Predictions of a model fitted to DFT (not first-principles results):

ML-r2SCAN + spin-orbit coupling run on In2Na2Te3Se (space group C2) finished: valence spin splitting coefficient α = 0.307 eV Å
ML-r2SCAN + spin-orbit coupling run on ZnBaOTe (space group Cmcm) finished: valence spin splitting coefficient α = 0.000 eV Å
ML-r2SCAN + spin-orbit coupling run on C13H9NGa6 (space group P-1) finished: valence spin splitting coefficient α = 0.000 eV Å
ML-r2SCAN + spin-orbit coupling run on Ag8Se7SN8 (space group Fm-3m) finished: valence spin splitting coefficient α = 0.000 eV Å